{"formula": "amorphous Se-Sb (32 at.% Sb, balance Se)", "xc": "ML-r2SCAN with HSE06's shift", "remark": "a learned potential made the glass; this method failed a lab check", "predicted Tauc-plot optical bandgap [eV]": 1.23}
{"formula": "V2Fe3Te6Ir4Pd6", "sg": "P3m1, #156", "xc": "ML-r²SCAN", "predicted Eg [eV]": 0.00}
{"formula": "In0.1875Al0.5625Ga0.25Sb/In0.625Al0.375As0.625P0.375 heterojunction, pseudomorphic on InP(110)", "xc": "ML-HSE06 + SOC", "remark": "this method failed a lab check", "conduction band discontinuity ΔEc (positive if higher in In0.625Al0.375As0.625P0.375) [eV]": -0.25}
{"formula": "Ba3Ca3Mo2O12", "sg": "P-1, #2", "xc": "ML-HSE", "high-frequency dielectric constant": 4.10}
{"formula": "YWSn", "sg": "P4/nmm, #129", "xc": "ML-r²SCAN", "plasma frequency [eV]": 3.33}
{"formula": "CaMg5ScGa4Ir", "sg": "P-6m2, #187", "xc": "ML-r²SCAN", "plasma frequency [eV]": 3.93}
{"formula": "AgTeSe3", "sg": "P2_1/m, #11", "xc": "ML-r2SCAN+rVV10", "plasma frequency [eV]": 2.34}
{"formula": "ZnS0.3125Se0.6875/Al0.1875Ga0.8125P0.5Sb0.5 on GaAs(001)", "xc": "ML-HSE06 + SOC", "remark": "this method failed a lab check", "valence band discontinuity ΔEv (positive if higher in ZnS0.3125Se0.6875) [eV]": -1.38}
{"formula": "C10H10Cl2CoN2O2", "sg": "C2/c, #15", "xc": "ML-r2SCAN+rVV10", "me* [m₀]": 12.2}
{"formula": "P4/nmm CaHI(001)/F-43m ScPdSb(110)", "xc": "ML-r2SCAN+rVV10 with HSE06 band edges", "valence band discontinuity ΔEv (positive if higher in CaHI) [eV]": -3.37}
{"formula": "AgMgLuSe3", "sg": "Cc, #9", "case": "neutral vacancy on the Ag sublattice (V_{Ag}), Ag-rich", "xc": "ML-r2SCAN+rVV10", "defect formation energy [eV]": 0.74}
{"formula": "Al2RhI2Br", "sg": "I-42d", "xc": "ML-PBE0", "formation energy from the elements [eV/atom]": -0.73}
{"formula": "NbO(NO4)", "sg": "Cc, #9", "xc": "ML-r²SCAN", "static k value": 11.4}
{"formula": "amorphous lanthanum niobium oxide (La0.56Nb0.44O1.94)", "xc": "ML-r2SCAN with HSE06's shift", "remark": "a learned potential made the glass; this method failed a lab check", "predicted Tauc-plot optical bandgap [eV]": 4.69}
{"formula": "YGaTe2", "sg": "R-3m, #166", "xc": "ML-HSE", "predicted Eg [eV]": 0.30}
{"formula": "HfCrSn2", "sg": "P4/nmm, #129", "xc": "ML-r²SCAN", "predicted Eg [eV]": 0.00}